Estimates, from a fitted model

Columns: ML-estimated volume per atom [Å³ per atom]; ML-estimated highest zone-center phonon frequency [meV]; ML-estimated formation enthalpy [eV/atom]; ML-estimated Debye temperature [K]; ML-estimated shear modulus [GPa]
Ni17O18 (space group P3_121), 9.1, 52, -1.2, 582, 89
Na2IrC2, 17.7, 220, 0.06, 276, 25.7
Er0.06Y0.94FeO3, 11.3, 81, -2.9, 537, 84
N2H10NiC6Cl4, 12.2, 400, -0.26, 255, 6.5
SiH12Hf4O3 (space group P2_1/c), 9.2, 250, -1.1, 400, 46.6
Cu8TeP2O16, 11.8, 130, -1.3, 396, 38.8
CdPH3O5, 10.3, 370, -1.7, 362, 22.3
AgAuO6Sr4, 15.6, 72, -2.2, 319, 45.1